# Estimates from a network trained on simulations for known or invented materials (not simulated directly)

Sr4MnTiO8 [Cmmm] | ML-r²SCAN+U and HSE06 | total (electronic + ionic) dielectric constant: 23.1
yttrium scandate (001)/Ba₃TiS₅(001) heterojunction | ML-r²SCAN+rVV10 with HSE06 band edges | valence band offset (YScO₃ relative to Ba₃TiS₅): -2.01 eV
Cd₂Hg₃Se₆Te₂Zn₃ [No. 2] | ML-r2SCAN meta-GGA | electronic dielectric constant: 8.8
Ca2GaNbO6 [R3] | ML-HSE06 hybrid DFT | estimated electronic band gap: 5.25 eV
SnZr2F11 [Ibam] | ML-HSE06 hybrid DFT | estimated electronic band gap: 1.04 eV
manganese(II) nitride (Mn₃N₂) [No. 167], (011̄2) surface | ML-RPBE | N adsorption energy (RPBE): -0.08 eV
CsPS₄Sn(021) slab [No. 62] | ML-r²SCAN+rVV10 | surface energy σ: 0.23 J m-2
2L-InTe | ML-r²SCAN+rVV10 (remark: this method failed a lab check) | work of adhesion (Wad): 0.229 J m-2